Calculated results with some random noise added

[approximate HSE06 hybrid DFT] HfZrO4 in Pc, W on Hf's site next to a vacancy of Zr, an ordered alloy (remark: a level of W_Hf–v_Zr may be missing): (3−/2−) triple acceptor level above the valence band = 3.43 eV